Estimated by a model fitted to DFT

estimated r2SCAN+rVV10 gives Ti2O3(01-12) on Sn(100) a work of separation of 0.92 J/m².

estimated r2SCAN+rVV10 gives ZrW2(100) on Hf2Te(001) a work of separation of 2.54 J/m².